Estimated by a model fitted to DFT

YF3 (Pnma), Se migration by the vacancy mechanism, orthorhombic, on F's site, paired with a vacancy of F, charge -2 / ML-predicted DFT-r2SCAN / migration barrier: 2.9 eV
rhombohedral LiTaO<sub>3</sub>, migration of the silicon interstitial, +2 charge state / ML-DFT-r2SCAN / migration barrier: 1.32 eV
zinc blende ZnSe, migration of the chromium interstitial, +1 charge state / ML-DFT-r2SCAN / migration barrier: 0.49 eV
rock salt ZrN, diffusion of the Pd<sub>Zr</sub>-v<sub>Zr</sub> complex / ML-estimated DFT-r2SCAN / migration barrier: 3.11 eV
bulk 2H-WSe<sub>2</sub>, migration of the antimony interstitial, -1 charge state / ML-DFT-r2SCAN / migration barrier: 1.22 eV
fluorite-type CaF<sub>2</sub>, migration of the cobalt interstitial, +3 charge state / surrogate DFT-HSE06 / migration barrier: 2.43 eV
zinc blende InP, migration of the copper interstitial, +2 charge state / ML-estimated DFT-r2SCAN / migration barrier: 0.71 eV
zinc blende AlAs, migration of the ruthenium interstitial, neutral / ML-predicted DFT-HSE06 / migration barrier: 1.1 eV